ML estimates (not calculations).

- Y5Ge3 on top of β-Ga2O3(100): ML-r²SCAN with HSE06 band edges (remark: this method failed a lab check) barrier height ΦBn 0.06 eV
- PtCoO2 on top of diamond(111): ML-r²SCAN with HSE06 band edges (remark: this method failed a lab check) barrier height ΦBn 3.80 eV
- VGe2 on top of SiGe(001): ML-r²SCAN with HSE06 band edges (remark: this method failed a lab check) barrier height ΦBn 0.72 eV
- VAu2 on H-terminated diamond(001): ML-r²SCAN with HSE06 band edges (remark: this method failed a lab check) barrier height ΦBn 4.91 eV
- ScGe on diamond(111): ML-r²SCAN with HSE06 band edges (remark: this method failed a lab check) barrier height ΦBn 4.04 eV
- NiAs on top of Ge(001): ML-r²SCAN with HSE06 band edges (remark: this method failed a lab check) barrier height ΦBn 0.60 eV
- RuGa on top of 6H-SiC(0001): ML-r²SCAN with HSE06 band edges (remark: this method failed a lab check) barrier height ΦBn 1.19 eV
- ZrNi2Ga on top of α-Ga2O3(11-20): ML-r²SCAN with HSE06 band edges (remark: this method failed a lab check) barrier height ΦBn 0.38 eV
- CoSn2 on top of AlGaSb2(001): ML-r²SCAN with HSE06 band edges (remark: this method failed a lab check) barrier height ΦBn 0.51 eV
- HfRu on top of InGaP2(001): ML-r²SCAN with HSE06 band edges (remark: this method failed a lab check) barrier height ΦBn 0.72 eV
- IrSi on top of diamond(110): ML-r²SCAN with HSE06 band edges (remark: this method failed a lab check) barrier height ΦBn 4.54 eV
- Hf5Si3 on top of Si(110), with As segregated at the interface: ML-r²SCAN with HSE06 band edges (remark: this method failed a lab check) barrier height ΦBn 0.31 eV
- ErH2 on top of O-terminated diamond(001): ML-r²SCAN with HSE06 band edges (remark: this method failed a lab check; 4f levels left out) barrier height ΦBn 4.00 eV
- Zr3Si2 on AlN(10-10): ML-r²SCAN with HSE06 band edges (remark: this method failed a lab check) barrier height ΦBn 2.40 eV
- ZrSi on top of AlGaN2(0001): ML-r²SCAN with HSE06 band edges (remark: this method failed a lab check) barrier height ΦBn 1.42 eV
- Mg3La on β-Ga2O3(001): ML-r²SCAN with HSE06 band edges (remark: this method failed a lab check) barrier height ΦBn -0.17 eV
- YIr on top of N-terminated diamond(001): ML-r²SCAN with HSE06 band edges (remark: this method failed a lab check) barrier height ΦBn 3.58 eV
- ScCu on AlGaSb2(110): ML-r²SCAN with HSE06 band edges (remark: this method failed a lab check) barrier height ΦBn 0.23 eV
- Ir2P on β-Ga2O3(001): ML-r²SCAN with HSE06 band edges (remark: this method failed a lab check) barrier height ΦBn 0.80 eV
- ZrIr2 on top of CdSe(0001): ML-r²SCAN with HSE06 band edges (remark: this method failed a lab check) barrier height ΦBn -0.53 eV
- TiCr2 on top of F-terminated diamond(001): ML-r²SCAN with HSE06 band edges (remark: this method failed a lab check) barrier height ΦBn 0.68 eV
- ZrGa2 on top of Si(111), with Ag segregated at the interface: ML-r²SCAN with HSE06 band edges (remark: this method failed a lab check) barrier height ΦBn 0.38 eV
- ZrGe on top of InAlP2(110): ML-r²SCAN with HSE06 band edges (remark: this method failed a lab check) barrier height ΦBn 0.94 eV
- WRh3 on top of Si(111), with H segregated at the interface: ML-r²SCAN with HSE06 band edges (remark: this method failed a lab check) barrier height ΦBn 0.65 eV